Surrogate-model predictions

We ran ML-predicted r2SCAN+rVV10 on tetragonal CuInSe2(101) on a hexagonal SrIn2P2(0001) substrate and found that its work of separation W_sep is 1.29 J/m². We ran ML-predicted r2SCAN+rVV10 on orthorhombic Nb5B6(010) on a NaCl-type LiH(100) substrate (remark: this method failed a lab check: work of separation) and found that its work of separation W_sep is 1.52 J/m². We ran ML-predicted r2SCAN+rVV10 on a Sc(0001)/NiSi2(111) stack (remark: this method has passed no lab check, and failed one on pairs that react) and found that its work of separation W_sep is 3.45 J/m². When orthorhombic Nb2C(100) on a marcasite-type OsSb2(010) substrate is calculated with ML-predicted r2SCAN+rVV10 (remark: this method failed a lab check: work of separation), the work of separation W_sep is 2.41 J/m².